Machine-learning estimates, not calculations

Q: What does estimated r²SCAN+rVV10 give for rhombohedral HgIn(011̄2)/cubic YPd₃(110)?
A: The work of separation (WoS) is 2.73 J/m^2.